Surrogate-model predictions

cuprite Cu2O, single As atom replacing Cu as a nearest neighbour of the N_O substitutional defect
functional: surrogate HSE06
binding energy for all-neutral constituents: 1.68 eV